Estimated by a model fitted to DFT

Within ML-r2SCAN+rVV10, a film of bismuth(01-12) on NbRh3(110) is found to have an ideal work of separation (W_sep) of 2.77 J m-2.
a film of Ti2AlC(0001) on magnesium germanide (110) was studied in ML-r2SCAN+rVV10 (remark: this method failed a lab check: work of separation), where its ideal work of separation (W_sep) equals 2.69 J m-2.
Within ML-r2SCAN+rVV10, a film of thorium mononitride (110) on V8N(100) is found to have an ideal work of separation (W_sep) of 3.23 J m-2.
a film of CaAg(010) on platinum ditelluride (0001) was studied in ML-r2SCAN+rVV10, where its ideal work of separation (W_sep) equals 1.23 J m-2.